According to ML-HSE06, on the structure from r2SCAN+U, C6H20CoN2O12 [#2] has an electronic permittivity of 2.43.

According to ML-r²SCAN, Lu3O4 [#14] has an electronic permittivity of 5.40.

At the ML-r²SCAN level, YBO3 [#2] shows an electronic permittivity of 3.31.

According to ML-HSE06, Nb3VCu2O12 [#5] has an electronic permittivity of 5.05.

According to ML-r²SCAN, Y2CuAuS4 [#143] has an electronic permittivity by r2SCAN of 7.80.

At the ML-HSE06 level, CaPtF6 [#12] shows an electronic permittivity of 2.26.

According to ML-r²SCAN, Ba3SrLa8O16 [#6] has an electronic permittivity by r2SCAN of 4.10.

At the ML-HSE06 level, AlPSe2S2 [#5] shows an electronic permittivity of 5.01.